# Estimates from a network trained on simulations for known or invented materials

With ML-r²SCAN shifted to the HSE06 gap, we obtain for As4 Be8 Br8 Li1 Na3 (space group P-1) a direct absorption onset at α = 1 μm⁻¹ of 3.61 eV. Calculations on Cd3 Mg2 S4 Te1 (space group I-4m2) with ML-r²SCAN+rVV10 shifted to the HSE06 gap yield a direct absorption onset at α = 1 μm⁻¹ of 2.09 eV. With ML-r²SCAN+rVV10 shifted to the HSE06 gap, we obtain for potassium lithium uranium oxide (K₃LiU₃O₈) (space group R-3m) a direct absorption onset at α = 1 μm⁻¹ of 2.26 eV. Calculations on cesium silver bromide (Cs₄AgBr₅) (space group I4) with ML-r²SCAN+rVV10 shifted to the HSE06 gap yield a direct absorption onset at α = 1 μm⁻¹ of 4.68 eV.